# A fitted model's guesses for real and hypothetical materials (not first-principles results)

Formula & Theory & Remark & CBM of the second layer relative to the first layer [eV] \\
\hline
In$_{0.3125}$Ga$_{0.6875}$As$_{0.3125}$Sb$_{0.6875}$/Al$_{0.4375}$In$_{0.5625}$P heterojunction, strained to InAs (001) & ML-HSE06 + spin-orbit coupling & this method failed a lab check & 0.30 \\
Ga$_{0.5625}$In$_{0.4375}$P/Mg$_{0.5625}$Zn$_{0.4375}$S heterojunction, strained to GaAs (001) & ML-HSE06 + spin-orbit coupling & this method failed a lab check & 0.24 \\